# Values estimated by a neural network for real and hypothetical materials (not calculations)

When triclinic In<sub>3</sub>O<sub>6</sub>Y (P1) is calculated with ML-r2SCAN0 (remark: without LO-TO splitting), the ω<sub>max</sub>(Γ) is 646 cm-1.